crystal, space group, theory, predicted Eg [eV]
YMnAlSiPt₅, #123, ML-r2SCAN, 0.00
Ba₃SnO, #74, ML-r2SCAN+rVV10, 0.00
HfScZn4Ga2Si2, I-4, ML-r2SCAN, 0.00
TaNb₂Zn, #123, ML-r2SCAN, 0.00
Ba₄Ga₃Sn₉As₁₂, #47, ML-r2SCAN+rVV10, 0.00
BaZrAlSbO7, C2/m, ML-r2SCANh, 5.04
Ti₂Fe₄Al₃, #164, ML-r2SCAN, 0.00
Ba₆Pu₃Cr₅Pb₆O₂₈, #225, ML-r2SCAN+U, 1.04
Ni₅SiO₇, #160, ML-r2SCAN+U, 2.77
TaW₂N₅, #143, ML-r2SCAN, 0.00
Lu₂Ga₃O₇, #194, ML-r2SCAN, 0.00
NiRh₃B₂, #115, ML-r2SCAN, 0.00
Na6LiBe2CrH14, P-3m1, ML-r2SCAN, 3.29
Ge₃₀H₂₈S₂, #2, ML-r2SCAN+rVV10, 1.72
Cs₂Rb₄O, #142, ML-PBEsol, 0.00
Y₄SnS₂, #63, ML-r2SCAN+rVV10, 0.00
ScSb₃Pt₃Se₉S₃, #2, ML-r2SCAN+rVV10, 0.67
CuGeF₆, #148, ML-r2SCAN+rVV10, 0.98
MnPd₂, #164, ML-r2SCAN, 0.00
CaBaAu4O8, I-4, ML-r2SCAN, 1.89
S₅Ge₂Bi, #1, ML-r2SCAN, 1.70
RhTe, #164, ML-r2SCAN+D4, 0.00
Hf₂AgZn₂, #127, ML-r2SCAN, 0.00
GeZrPdZn, #25, ML-r2SCAN, 0.00